According to ML-DFT-r2SCAN, Bi₂Ra₂S₇ in No. 74 has an optical dielectric constant of 7.9.
At the ML-DFT-r2SCAN level, a neutral missing Cu atom in CuMnSb₂ in No. 129 (Cu-rich) shows a formation energy of 0.1 eV.
According to ML-DFT-r2SCAN, Ca2Be2O6(O2) in R3 has an estimated energy band gap of 3.8 eV.
At the ML-RPBE level, the (210) surface of ZrPtGa in Pnma shows an E_ads(C) from RPBE of 2.3 eV.
At the ML-DFT-r2SCAN level, amorphous 57.1ZnO·37GeO₂·5.8In₂O₃ (remark: a learned potential made the glass) shows a static relative permittivity εr of 12.
According to ML-DFT-r2SCAN, PdV₄Y₃Sr₄O₁₂ in No. 156 has a room-temperature resistivity of 71 μΩ cm.
At the ML-DFT-r2SCAN level, a neutral missing S atom in InAgTeS in No. 24 (S-rich) shows a formation energy of 2.1 eV.
According to ML-r2SCAN+rVV10, amorphous Ta65Ti29Sr6 oxide (remark: a learned potential made the glass) has a Young's modulus of elasticity of 94 GPa.